Neither calculated nor measured, every value below is a machine-learned model's estimate of what the named method would find. Some random noise has been added.

If estimated r2SCAN is used for the Be-on-Ge substitution at the plane of contact between Na and Ge(110) (remark: an idealized interface), the resulting minimum segregation energy (interface minus semiconductor interior, at the most favourable site) is -0.83 eV.
The entry for Zr at an interstitial site at the interface between Rh (fcc) and Si(001) (remark: an idealized interface) records the estimated r2SCAN bulk-to-interface transfer energy (dopant energy at the best interface site minus that in the semiconductor) as -3.8 eV.
For the dopant segregation energy (positive if the dopant prefers the semiconductor interior to every interface site) of Au at an interstitial site at the plane of contact between IrO2 and Si(111) (remark: an idealized interface), estimated r2SCAN yields -2.9 eV.
Entry for one Sb atom in place of a host Si atom in the interfacial region of Pt2Sn3/Si(001) (remark: an idealized interface): estimated r2SCAN bulk-to-interface segregation energy = -0.96 eV.
Evaluating the segregation energy (negative when the best interface site is more stable than a site inside the semiconductor) for the F_i defect at the interface between Cr3Ge and SiGe(001) (remark: an idealized interface) with estimated r2SCAN gives -2.06 eV.
Our estimated r2SCAN estimate of the dopant segregation energy (positive if the dopant prefers the semiconductor interior to every interface site) for an interface between amorphous Al0.6Nd0.4O1.5 and Si(001) containing the Al-on-Si substitution (remark: an idealized interface; a learned potential made the glass) is -1.37 eV.
Evaluating the segregation energy (minimum dopant energy over interface sites minus its energy within the semiconductor) for interstitial Al at the boundary between Ge(001) and a film of Ni3Ge (remark: an idealized interface) with estimated r2SCAN gives -3.0 eV.
In the estimated r2SCAN description of a single H interstitial placed at the EuSi2-on-Si(110) interface (remark: an idealized interface), the segregation energy (final minus initial energy as the dopant leaves the semiconductor interior for the best interface site) is about -2.44 eV.
For the bulk-to-interface transfer energy (dopant energy at the best interface site minus that in the semiconductor) of Bi on the Ge sublattice at the interface between Sn (white tin) and Ge(111) (remark: an idealized interface), estimated r2SCAN yields -1.4 eV.
Note that the estimated r2SCAN best-site segregation energy for an interface between Sb and SiGe(110) containing one Au atom in an interstitial position (remark: an idealized interface) is -2.7 eV.
With exchange and correlation described by estimated r2SCAN, the interfacial segregation energy for an interstitial Cu atom in the interfacial region of NbGe2 (CrSi2 type)/Si(111) (remark: an idealized interface) is about -1.8 eV.
For the Zn-on-Si substitution at the interface of Si(111) with an overlayer of CuZn (remark: an idealized interface), estimated r2SCAN gives the solute segregation energy (energy with the dopant at its preferred interface site less that with it in the semiconductor) as about -1.7 eV.
For WNi4 on Si(110) with the Sn-on-Si substitution at the interface (remark: an idealized interface), the bulk-to-interface transfer energy (dopant energy at the best interface site minus that in the semiconductor) expected from estimated r2SCAN is -0.2 eV.
The estimated r2SCAN number for the interfacial segregation energy (energy at the preferred interface site, taking the semiconductor interior as zero) of substitutional P on the Si site at the YIn/Si(111) interface (remark: an idealized interface) is -1.69 eV.
Evaluating the dopant segregation energy (best interface site relative to the semiconductor interior, negative if the interface is preferred) for an interface between TiNi3 and Si(111) containing the Ti_i defect (remark: an idealized interface) with estimated r2SCAN gives -2.4 eV.
Evaluating the segregation energy (dopant energy at the best interface site minus that inside the semiconductor) for an interface between Cr3Ge (A15) and Ge(111) containing substitutional Mg (remark: an idealized interface) with estimated r2SCAN gives -1.9 eV.
